* amorphous LaSbSe (atomic ratio La:Sb:Se = 20:14:66): ML-r2SCAN+rVV10 (remark: a learned potential made the glass) formation energy per atom -0.9 eV atom⁻¹
* amorphous Hf55Ti45 oxide: ML-r2SCAN+rVV10 (remark: a learned potential made the glass) formation energy per atom -3.5 eV atom⁻¹